Surrogate-model predictions

Formula, Functional, Remark, Work of separation [J/m²]
P63/mmc Tm(10-10) on I41/a SrMoO4(001), ML-r2SCAN+rVV10, this method failed a lab check: work of separation, 2.16
orthorhombic copper diselenide (101)/cubic ruthenium ditelluride (100) junction, ML-r2SCAN+rVV10, this method failed a lab check: work of separation, 1.14
CuZn(110)/Si-terminated titanium silicon carbide (0001), ML-r2SCAN+rVV10, "this method has passed no lab check, and failed one on pairs that react", 2.69
hexagonal AuSn(10-11)/cubic niobium monoxide (110) junction, ML-r2SCAN+rVV10, -, 1.96
monoclinic strontium dialuminate (100)/trigonal SrZn2P2(0001) junction, ML-r2SCAN+rVV10, -, 0.64
kesterite-type Cu2ZnGeTe4(001)/tetragonal Ba3In2O6(001) junction, ML-r2SCAN+rVV10, -, 0.97
rhombohedral yttrium oxyfluoride (0001)/titanium dioxide (101) (I41/amd) junction, ML-r2SCAN+rVV10, -, 0.61
Pm-3n V3Sn(111) on Fm-3m Pd(111), ML-r2SCAN+rVV10, -, 4.57
monoclinic Nb6C5(110)/tantalum nitride (10-11) (P-6m2) junction, ML-r2SCAN+rVV10, -, 3.78
Cmcm TiSi2(010) on Fm-3m CoSi2(110), ML-r2SCAN+rVV10, -, 3.36
indium(101)/calcium titanate (100), ML-r2SCAN+rVV10, this method failed a lab check: a work of adhesion's change between two substrates, 0.61
Im-3m Na(110) on P213 ZrOS(110), ML-r2SCAN+rVV10, this method failed a lab check: work of separation, 1.03
platinum(111)/niobium carbide (001), ML-r2SCAN+rVV10, "this method has passed no lab check, and failed one on pairs that react", 3.24
trigonal Sb2Te(0001)/cubic ZrIr3(111) junction, ML-r2SCAN+rVV10, -, 2.06
bct indium(110)/cubic ScPt3(111) junction, ML-r2SCAN+rVV10, -, 2.66
cubic PmPo(100)/monoclinic Ag2SiS3(001) junction, ML-r2SCAN+rVV10, this method failed a lab check: work of separation, 1.2